| Formula | Space group | Case | Functional | Remark | Result |
|---|---|---|---|---|---|
| ScS(100) contact on Bi$_{2}$S$_{3}$(100) | - | - | ML-r2SCAN+rVV10 with HSE06 band edges | this method failed a lab check | electron injection barrier -0.45 eV |
| LaRhZn$_{2}$ intermetallic | Pmmn | - | ML-r2SCAN meta-GGA | - | G-modulus 24.1 GPa |
| ScFeO$_{3}$ (scandium iron oxide) | C2/c | (001)-oriented surface, from the bulk band edges | ML-HSE06 hybrid DFT | - | ionisation energy 6.54 eV |
| Bi$_{2}$Te$_{3}$ (bismuth telluride) | R-3m | (0001)-oriented surface | ML-r2SCAN+rVV10 | - | ionisation energy 5.56 eV |